{"formula": "BiInO3/AgTaO3 on SrHfO3(001)", "xc": "an ML model of a dielectric-dependent hybrid + SOC", "remark": "this method failed a lab check", "electron barrier from the first layer into the second [eV]": -0.31}
{"formula": "Ca0.5Pb0.5HfO3/KTa0.25Nb0.75O3 on PbZrO3(001)", "xc": "an ML model of a dielectric-dependent hybrid + SOC", "remark": "this method failed a lab check", "electron barrier from the first layer into the second [eV]": -2.29}
{"formula": "junction between β-In0.25Ga1.75O3 and β-Al1.25In0.25Ga0.5O3 grown on β-Ga2O3(010)", "xc": "an ML model of a dielectric-dependent hybrid + SOC", "remark": "this method failed a lab check", "electron barrier from the first layer into the second [eV]": 0.98}
{"formula": "junction between PbSnO3 and BaHf0.25Sn0.75O3 grown on BaZr0.25Ti0.75O3(001)", "xc": "an ML model of a dielectric-dependent hybrid + SOC", "remark": "this method failed a lab check", "electron barrier from the first layer into the second [eV]": 0.72}
{"formula": "junction between BaTiO3 and LaAl0.25Sc0.75O3 grown on AgSbO3(001)", "xc": "an ML model of a dielectric-dependent hybrid + SOC", "remark": "this method failed a lab check", "electron barrier from the first layer into the second [eV]": 2.88}
{"formula": "PbTiO3/LaAl0.5Y0.5O3 on BaZrO3(001)", "xc": "an ML model of a dielectric-dependent hybrid + SOC", "remark": "this method failed a lab check", "electron barrier from the first layer into the second [eV]": 3.11}
{"formula": "junction between BaHf0.25Sn0.75O3 and Sr0.5Pb0.5TiO3 grown on KNbO3(001)", "xc": "an ML model of a dielectric-dependent hybrid + SOC", "remark": "this method failed a lab check", "electron barrier from the first layer into the second [eV]": -0.87}
{"formula": "β-Al0.75Ga1.25O3/β-AlGaO3 on β-In0.25Ga1.75O3(010)", "xc": "an ML model of a dielectric-dependent hybrid + SOC", "remark": "this method failed a lab check", "electron barrier from the first layer into the second [eV]": 0.30}